Values estimated by a neural network (not simulated directly).

Within ML-r²SCAN, ZrAsF(111̄) surface (space group P2₁/c, No. 14) is found to have a surface energy γ of 0.64 J/m².